A fitted model's guesses for real and hypothetical materials

Calculations on C₁₁H₈AgN₅O₃ in #2 with ML-r2SCAN+rVV10 yield an effective mass of electrons of 6 m0.